Surrogate-model predictions for possibly hypothetical materials (not simulated directly).

triclinic La₂Y₃In₅O₁₅ (space group No. 1), T = 300 K by ML-r2SCAN => four phonon percent of heat carrying phonons scattering 6.9
tetragonal BaSr₂LaPt (space group No. 123) by ML-r2SCAN => width of hyperbolic range 0.000 eV
NiCS3 (space group C2/m) by ML-r2SCAN+rVV10 => estimated gap slope with log volume 1.67 eV
Ti2Se (space group Pnnm) by ML-r2SCAN => absorption of a small sphere in water (400 to 700 nm) 14.4 μm²/μm³
monoclinic NaUF₆ (space group No. 4) by ML-r2SCAN+U shifted to the HSE06 gap => estimated onset above band gap 1.756 eV
LaTe(100)/TaN(112̄0) (P6̄m2) interface by ML-r2SCAN+rVV10 => contact potential -1.90 eV
tetragonal VCu₃P₂ (space group No. 132) by ML-r2SCAN+rVV10 => transverse sound speed 2.92 km/s
Rb2In2Te3 (space group C2/m) by ML-r2SCAN with spin–orbit coupling => conduction spin splitting 0.0 meV
rhombohedral Sr₃Cu₂Ni₁₄B₃P₅ (space group No. 160) by ML-r2SCAN => log moment slope with log volume 3.55
orthorhombic Cu₃SeTe₂ (space group No. 63) by ML-r2SCAN => unscreened plasma energy of free electrons 3.24 eV
tetragonal FeCuBi₄Pd₁₈ (space group No. 123) by ML-r2SCAN => spin polarisation at Fermi level -25 %
orthorhombic InGaAlSb₃ (space group No. 44) by ML-r2SCAN+rVV10 => elastic constant (C33) 84 GPa